Crystal  Functional  Remark  Ideal work of separation [J m-2]
SH homobilayer  ML-r2SCAN+rVV10  this method failed a lab check  0.285
NiHI homobilayer  ML-r2SCAN+rVV10  this method failed a lab check  0.262
CuBiP<sub>2</sub>Se<sub>6</sub> homobilayer  ML-r2SCAN+rVV10  this method failed a lab check  0.271
Nb<sub>4</sub>Ni<sub>2</sub>PtSe<sub>12</sub> homobilayer  ML-r2SCAN+rVV10  this method failed a lab check  0.347
TaS<sub>2</sub>Cl<sub>2</sub> homobilayer  ML-r2SCAN+rVV10  this method failed a lab check  0.228
GeBi<sub>2</sub>S<sub>4</sub> homobilayer  ML-r2SCAN+rVV10  this method failed a lab check  0.285
bilayer MgAsTe3  ML-r2SCAN+rVV10  this method failed a lab check  0.279
bilayer FeZrSe4  ML-r2SCAN+rVV10  this method failed a lab check  0.346
bilayer HgCuAsI  ML-r2SCAN+rVV10  this method failed a lab check  0.314
NbS<sub>4</sub>Br homobilayer  ML-r2SCAN+rVV10  this method failed a lab check  0.250
LaI<sub>2</sub>Si homobilayer  ML-r2SCAN+rVV10  this method failed a lab check  0.204
Co<sub>5</sub>GaI<sub>2</sub> homobilayer  ML-r2SCAN+rVV10  this method failed a lab check  0.336
AgRhP<sub>2</sub>Se<sub>6</sub> homobilayer  ML-r2SCAN+rVV10  this method failed a lab check  0.284
bilayer Ta2PtS6  ML-r2SCAN+rVV10  this method failed a lab check  0.342
NiBr<sub>2</sub> homobilayer  ML-r2SCAN+rVV10  this method failed a lab check  0.220
bilayer BiTe  ML-r2SCAN+rVV10  this method failed a lab check  0.330